Estimates, from a fitted model

For each compound: ML-estimated linear thermal expansion coefficient [10⁻⁶/K]; ML-estimated Youngs modulus [GPa]; ML-estimated melting point [kelvins]; ML-estimated bulk modulus [gigapascals]; ML-estimated formation enthalpy [eV/atom]
Ge2Ca5C2O13 | 12.8, 92, 1584, 84, -2.7
Sb3Ge | 14.1, 58, 701, 41.7, -0.01
KCr(SiO3)2 | 9.5, 154, 1801, 105, -2.8
Na0.99Co0.36Ni0.64O2 | 12.3, 169, 1436, 124, -1.5
Fe2.63Al0.18O3.2Te0.8 | 10.8, 101, 1461, 97, -1.5
LiNb14S2 | 8.7, 166, 1916, 170, -0.27
potassium yttrium double sulfate | 17.8, 61, 1133, 46.8, -2.4
Pt0.13Ir0.87 | 6.7, 433, 2463, 340, 0.03
Sc6P | 11.2, 98, 1723, 68, -0.56
V2InGe | 10.9, 173, 1491, 127, -0.20
NiB2Mo5 | 7.4, 373, 2220, 292, -0.31
RuGe2 | 10.5, 221, 1514, 169, -0.27
TiSi0.3C0.7 | 8.9, 347, 2595, 190, -0.9
potassium lanthanum tetraphosphate | 12.6, 70, 1212, 57, -2.8
Ta0.02Ti1.98AlC | 8.2, 263, 2256, 143, -0.74
Ir0.76W0.24 | 5.8, 541, 2832, 358, -0.33
Sc5Al2.94In0.06 | 12.7, 117, 1610, 78, -0.49
ZnCCo | 10.8, 192, 1333, 164, 0.06
K2NiV2O7 | 19.0, 55, 1274, 45.4, -2.2
OsSn3 | 10.8, 136, 1371, 110, -0.06
La4Ni2.85Cu0.15O9.78 | 13.1, 161, 1848, 153, -2.7
TaPO4 | 8.4, 134, 1430, 78, -2.8
Sr2DyNbO6 | 8.5, 188, 2679, 141, -3.4
SrRbFeF6 | 17.1, 46.1, 1044, 37.3, -3.2